| crystal | space group | theory | spontaneous magnetization [T] |
|---|---|---|---|
| Ni2RhO2(SeO4) | C2/c | ML-r2SCAN | 0.01 |